Estimates, from a fitted model

Columns: ML-estimated fundamental gap [eV]; ML-estimated high-frequency dielectric constant; ML-estimated formation enthalpy [eV/atom]
BaKPSe3: 2.54 4.85 -1.28
Al0.01C0.99: 4.56 5.8 -0.01
K0.98Cs0.02I: 6.03 2.64 -1.70
InNb2K3S11: 2.05 5.0 -0.99
CuBiP2S0.05Se5.95: 1.25 10.2 -0.22
SbTl2P2O7: 3.71 3.44 -1.91
rhombohedral Ge0.82Sn0.18Te (R3m): 0.58 36.7 -0.24
Na3Al0.95Tl0.05F6: 8.35 1.72 -3.37
SnBiAgSe3: 0.52 17.5 -0.32
Tl0.8In0.4Sn0.6Se2: 1.30 9.1 -0.48
NaSmHgSe3: 2.19 6.6 -1.32
Al0.2Ga2.8Fe: 0.40 20.1 -0.21
Cu2HfBa2Se5: 1.29 7.6 -1.47
K2Ca2.4Sm0.6C3O9F2: 6.27 2.54 -2.66
IrAgO2: 1.70 8.1 -0.55
Al0.52Ga0.48PO4: 7.43 2.41 -2.75
AlCu1.9Ag0.1Te3: 1.23 9.1 -0.36
AuFeO3: 1.50 7.4 -0.90
MgCaSO: 4.82 3.94 -2.62
EuY3S6 (P21/m): 1.86 6.5 -2.36
Al2La2SI10: 3.31 4.30 -1.35
PdTl5I4Br3: 1.61 6.1 -0.64
SbHO3: 3.93 3.44 -1.44
MnLa2Ge2S6O: 2.53 5.9 -1.62
Ba2As1.27Sb0.73S5: 1.90 5.9 -1.24
Ag2SrGeS3.8Se0.2: 1.85 6.0 -0.87
Ba0.99Hg0.01Se: 3.51 4.74 -2.30
Ca0.04Eu0.96Cd2Sb2: 0.51 16.7 -0.59
Ag5PS4Cl1.85F0.15: 2.71 5.2 -0.40
Sr3Se2.4Te0.6ClO8: 3.98 3.36 -2.11
RuS2O5F (C2221): 2.01 3.71 -1.27
Tb0.8In0.2SbS4: 1.78 7.4 -0.93